Surrogate-model predictions

Sc(0001) bonded to BaF₂(110) | ML-r²SCAN+rVV10 (remark: this method failed a lab check: a work of adhesion's change between two substrates) | W_sep 0.9 J/m2
film of cubic HfRu(100) on cubic ZrB₁₂(100) | ML-r²SCAN+rVV10 | W_sep 4.8 J/m2
film of cubic LiZn(100) on orthorhombic CaNb₂O₄(100) | ML-r²SCAN+rVV10 (remark: this method failed a lab check: work of separation) | W_sep 1.2 J/m2
film of cubic HfW₂(111) on cubic Ir(110) | ML-r²SCAN+rVV10 | W_sep 6.2 J/m2
Pt(111) bonded to YB₆(111) | ML-r²SCAN+rVV10 (remark: this method has passed no lab check, and failed one on pairs that react) | W_sep 3.6 J/m2
Fm-3m LaSb(100) on P4/nmm TaMoN(001) | ML-r²SCAN+rVV10 | W_sep 1.2 J/m2
film of cubic Laves phase LuIr₂(100) on kesterite-type Cu₂ZnSnS₄(001) | ML-r²SCAN+rVV10 (remark: this method failed a lab check: work of separation) | W_sep 3.3 J/m2
film of body-centered cubic W(110) on monoclinic SrBi₂O₄(100) | ML-r²SCAN+rVV10 (remark: this method failed a lab check: work of separation) | W_sep 1.2 J/m2
film of trigonal SrMg₂N₂(0001) on orthorhombic LaOS(111) | ML-r²SCAN+rVV10 | W_sep 1.1 J/m2
CoAl(110) bonded to NiSi₂(110) | ML-r²SCAN+rVV10 (remark: this method has passed no lab check, and failed one on pairs that react) | W_sep 3.6 J/m2
film of cubic CoSi₂(111) on monoclinic AlNbO₄(201̄) | ML-r²SCAN+rVV10 (remark: this method failed a lab check: work of separation) | W_sep 0.7 J/m2
film of cubic KCl(110) on trigonal Te(101̄0) | ML-r²SCAN+rVV10 | W_sep 0.3 J/m2
Fm-3m CoSi2(111) on Im-3m W(110) | ML-r²SCAN+rVV10 | W_sep 4.5 J/m2
Ca(001) on B2O3(01−11) (trigonal boria structure) | ML-r²SCAN+rVV10 (remark: this method failed a lab check: a work of adhesion's change between two substrates) | W_sep 0.8 J/m2
Cmcm NbB(001) on Pnma ThS2(100) | ML-r²SCAN+rVV10 (remark: this method failed a lab check: work of separation) | W_sep 1.5 J/m2
film of hexagonal TiB₂(101̄1) on face-centered cubic Al(110) | ML-r²SCAN+rVV10 | W_sep 2.6 J/m2
film of cubic YMg(100) on tetragonal CdZnTe₂(001) [zincblende (100)] | ML-r²SCAN+rVV10 (remark: this method failed a lab check: work of separation) | W_sep 1.9 J/m2
film of monoclinic TaAs₂(201̄) on trigonal BaMg₂As₂(101̄1) | ML-r²SCAN+rVV10 (remark: this method failed a lab check: work of separation) | W_sep 0.8 J/m2
TiAl(101) on Y2Si2O7(111) (thortveitite structure) | ML-r²SCAN+rVV10 (remark: this method failed a lab check: a work of adhesion's change between two substrates) | W_sep 1.3 J/m2
P63/mmc Tb(10-10) on P4/mbm KAlF4(001) | ML-r²SCAN+rVV10 (remark: this method failed a lab check: work of separation) | W_sep 0.4 J/m2
film of orthorhombic Pd₃Te₂(110) on H-phase Ti₂AlN(0001) | ML-r²SCAN+rVV10 | W_sep 4 J/m2
Li(110) bonded to ScN(001) | ML-r²SCAN+rVV10 (remark: this method failed its lab check) | W_sep 1.1 J/m2
film of cubic RhSi(100) on trigonal SiO₂(101̄1) | ML-r²SCAN+rVV10 (remark: this method failed a lab check: work of separation) | W_sep 2.1 J/m2
film of hexagonal Pr(0001) on body-centered cubic K(110) | ML-r²SCAN+rVV10 | W_sep 0.6 J/m2
Pm-3m ZrRu(111) on P-4m2 AlGaAs2(100) [zincblende (110)] | ML-r²SCAN+rVV10 (remark: this method failed a lab check: work of separation) | W_sep 3.1 J/m2
film of orthorhombic PbBr₂(001) on cubic K₂SiF₆(111) | ML-r²SCAN+rVV10 | W_sep 0.2 J/m2
Im-3m V(100) on I4/mcm Ta2B(101) | ML-r²SCAN+rVV10 | W_sep 5.3 J/m2
film of cubic YH₂(110) on trigonal SrSb₂O₆(112̄0) | ML-r²SCAN+rVV10 (remark: this method failed a lab check: work of separation) | W_sep 3 J/m2
Pm-3m YZn(110) on R-3m BaGeF6(01-12) | ML-r²SCAN+rVV10 (remark: this method failed a lab check: work of separation) | W_sep 1.3 J/m2
film of tetragonal LaOF(001) on cubic PbSe(100) | ML-r²SCAN+rVV10 | W_sep 0.6 J/m2
film of cubic ZrC(100) on CsCl-type TbMg(110) | ML-r²SCAN+rVV10 | W_sep 2.1 J/m2
Pnma MoO3(100) on I-42d CuBSe2(101) | ML-r²SCAN+rVV10 | W_sep 0.6 J/m2